# Approximate values from a learned model (not simulated directly)

[ML-r²SCAN with HSE06 band edges] WMoO6 (Amm2), Sm on W's site (remark: further charges may be stable; 4f levels left out): transition level above valence band (+1/0) = 0.50 eV
[ML-r²SCAN with HSE06 band edges] ordered Ba0.5Sr0.5PbO3 (Pmc2_1), Cl incorporated on the O sublattice (remark: further charges may be stable): transition level above valence band (+1/0) = 1.37 eV
[ML-DFT-HSE06] LaTa3O9 (C2/m), F incorporated on the O sublattice (remark: further charges may be stable): transition level above valence band (+1/0) = 3.86 eV
[ML-DD-RSH-CAM] Sc2TeSe2 (Immm), O incorporated on the Te sublattice (remark: further charges may be stable): transition level above valence band (+1/0) = 0.01 eV
[ML-r²SCAN+rVV10 with HSE06 band edges] cadmium(II) telluride (P6_422), Sm incorporated on the Cd sublattice (remark: further charges may be stable; 4f levels left out): transition level above valence band (+1/0) = 0.91 eV
[ML-DFT-HSE06] AgZn2AlS4 (I-42m), Br incorporated on the S sublattice (remark: further charges may be stable): transition level above valence band (+1/0) = 3.09 eV
[ML-r²SCAN with HSE06 band edges] Ag2SnZrS4 (P1), Sb incorporated on the Sn sublattice (remark: further charges may be stable): transition level above valence band (+1/0) = 1.16 eV
[ML-DFT-HSE06] Be2Si2As3Sb (C2), Si on Be's site (remark: further charges may be stable): transition level above valence band (+1/0) = 1.19 eV
[ML-r²SCAN with HSE06 band edges] ordered In1.5Al0.5O3 (R-3), H at an interstitial site (remark: further charges may be stable): transition level above valence band (+1/0) = 3.31 eV
[ML-DFT-HSE06] Rb2CdGeS4 (P-1), In incorporated on the Cd sublattice (remark: further charges may be stable): transition level above valence band (+1/0) = 2.58 eV
[ML-r²SCAN with HSE06 band edges] Mg6SeS5 (C2/m), F incorporated on the Se sublattice (remark: further charges may be stable): transition level above valence band (+1/0) = 3.44 eV
[ML-r²SCAN with HSE06 band edges] germanium(IV) oxide (Pbcn), N incorporated on the O sublattice (remark: further charges may be stable): transition level above valence band (+1/0) = 1.07 eV
[ML-DD-RSH-CAM] C13H11N3O7 (P2_1), S incorporated on the N sublattice (remark: further charges may be stable): transition level above valence band (+1/0) = 2.21 eV
[ML-DFT-HSE06] Ra3Sc2UO9 (P-3m1), Ra vacancy defect (remark: further charges may be stable): transition level above valence band (+1/0) = 0.65 eV
[ML-r²SCAN with HSE06 band edges] Cs4Mg3H10 (Cmce), Tb incorporated on the Mg sublattice (remark: further charges may be stable; 4f levels left out): transition level above valence band (+1/0) = 3.04 eV
[ML-r²SCAN+rVV10 with HSE06 band edges] SrMg2Bi2 (P-3m1), K incorporated on the Sr sublattice (remark: further charges may be stable): transition level above valence band (+1/0) = 0.01 eV